Estimated by a model fitted to DFT

compound & symmetry & system & functional & result \\
\hline
GeO$_2$ & #136 & molybdenum diffusing interstitially, rutile, charge state +3 & ML-estimated r2SCAN meta-GGA & migration barrier 2.18 eV \\
wurtzite ZnO & P63mc & vacancy of Zn next to interstitial Cl & ML-predicted HSE06 hybrid DFT & association energy (energy cost of separating the pair) for ($\mathrm{Vac_{Zn}}$-$\mathrm{Cl_{i}}$)$^{+1}$ from $\mathrm{Vac_{Zn}}^{0}$ + $\mathrm{Cl_{i}}^{+1}$ 2 eV \\
InGaZnO4 & P2/m & Si on In's site next to a vacancy of In, an ordered alloy & surrogate HSE06 hybrid DFT & association energy (energy cost of separating the pair) for ($\mathrm{Si_{In}}$-$\mathrm{Vac_{In}}$)$^{-1}$ from $\mathrm{Si_{In}}^{+1}$ + $\mathrm{Vac_{In}}^{-2}$ 1.36 eV \\
wurtzite BeO & #186 & defect pair of an antimony-on-beryllium substitution and a lanthanum-on-beryllium substitution & ML-predicted HSE06 hybrid DFT & association energy (energy cost of separating the pair) for ($\mathrm{La_{Be}}$-$\mathrm{Sb_{Be}}$)$^{-2}$ from $\mathrm{La_{Be}}^{-1}$ + $\mathrm{Sb_{Be}}^{-1}$ 1.84 eV \\
NiSi$_2$ & #225 & diffusion of silicon-site sulfur via silicon vacancies, fluorite-type & ML-predicted r2SCAN meta-GGA & migration barrier 1.55 eV \\
MgO & Fm-3m & Cu on Mg's site next to interstitial Mn & ML-estimated HSE06 hybrid DFT & association energy (energy cost of separating the pair) for ($\mathrm{Cu_{Mg}}$-$\mathrm{Mn_{i}}$)$^{+3}$ from $\mathrm{Cu_{Mg}}^{0}$ + $\mathrm{Mn_{i}}^{+3}$ 0.73 eV \\
zinc-blende AlAs & #216 & defect pair of a tellurium-on-arsenic substitution and a hafnium-on-aluminum substitution & estimated HSE06 hybrid DFT & association energy (energy cost of separating the pair) for ($\mathrm{Hf_{Al}}$-$\mathrm{Te_{As}}$)$^{+2}$ from $\mathrm{Hf_{Al}}^{+1}$ + $\mathrm{Te_{As}}^{+1}$ -0.37 eV \\
Au & #225 & diffusion of gold-site cobalt via gold vacancies, fcc & ML-predicted r2SCAN meta-GGA & migration barrier 0.72 eV \\